| Crystal | Symmetry | System | Method | Remark | Result |
|---|---|---|---|---|---|
| W$_3$P | Fm$\bar{3}$m, cubic | - | ML-r2SCAN+rVV10 | - | mean phonon frequency 189 1/cm |
| Cu$_2$PdZn$_4$ | C2/m, monoclinic | - | ML-r2SCAN | - | N(E$_F$) with SOC 0.27 per eV per atom |
| Cu3Au(111) on LaScO3(010) (orthorhombic perovskite structure) | - | - | ML-r2SCAN+rVV10 | this method failed a lab check | equilibrium contact angle 104 degrees |
| PdSO$_4$ | C2/c, monoclinic | (11$\bar{1}$) slab, from the bulk band edges | ML-HSE06 | - | electron affinity 5.2 eV |